- Y5Au2Si [I4/mcm]: ML-r2SCAN elastic constant (C11) 103 GPa
- Dy3Bi6BrCl2O12 [P4/mmm]: ML-r2SCAN elastic constant (C11) 166 GPa
- Ba3Ti2Al4CrCu4 [Cmcm]: ML-r2SCAN elastic constant (C11) 97 GPa
- Zr2Zn3Cu6Au [P42/mmc]: ML-r2SCAN elastic constant (C11) 209 GPa
- TeO(AsO4) [P212121]: ML-r2SCAN+U and HSE06 elastic constant (C11) 111 GPa
- Cr2GaInSe4 [P2/m]: ML-r2SCAN+rVV10 elastic constant (C11) 89 GPa
- C10H8CdClN3S [P-1]: ML-r2SCAN+rVV10 elastic constant (C11) 26 GPa
- Ba3Sb2 (tribarium diantimonide) [P-3m1]: ML-r2SCAN+rVV10 elastic constant (C11) 47 GPa